ML estimates.

When monoclinic Ba₂Bi₂Ga₃ [C2/m, No. 12] is calculated with ML-r²SCAN, the least unscreened plasma energy over polarisations is 1.49 eV. We ran ML-r²SCAN on orthorhombic YZr₄Ru₅ [Pmmn, No. 59] and found that its least unscreened plasma energy over polarisations is 4.18 eV. When rhombohedral Ca₂Pd₃Pt [R3̄m, No. 166] is calculated with ML-r²SCAN, the least unscreened plasma energy over polarisations is 3.83 eV. When tetragonal TiTa₂W₅In [P4/nmm, No. 129] is calculated with ML-r²SCAN, the least unscreened plasma energy over polarisations is 2.47 eV. We ran ML-r²SCAN on BiLaAsO6 [Pmm2] and found that its least unscreened plasma energy over polarisations is 0.51 eV. We ran ML-r²SCAN on rhombohedral Li₈Ca₄Ti₉ [R3̄, No. 148] and found that its least unscreened plasma energy over polarisations is 1.09 eV. We ran ML-r²SCAN on YAg2In2 [C2/m] and found that its least unscreened plasma energy over polarisations is 4.12 eV. We ran ML-r²SCAN on PbTa2Al2 [P4/mbm] and found that its least unscreened plasma energy over polarisations is 2.44 eV. When tetragonal BaLa₄W₅ [P4/mmm, No. 123] is calculated with ML-r²SCAN, the least unscreened plasma energy over polarisations is 1.47 eV. We ran ML-r²SCAN on orthorhombic Hf₂Co₂Y [Immm, No. 71] and found that its least unscreened plasma energy over polarisations is 2.47 eV. When hexagonal V₄SiAsN₂ [P6₃/mmc, No. 194] is calculated with ML-r²SCAN, the least unscreened plasma energy over polarisations is 2.60 eV. We ran ML-r2SCAN+rVV10 on monoclinic Mn₂ZnSnSb [P2₁/m, No. 11] and found that its least unscreened plasma energy over polarisations is 2.36 eV.